GeAu2S4 (P21/c) by ML-r2SCAN+rVV10 -> K0 20.7 GPa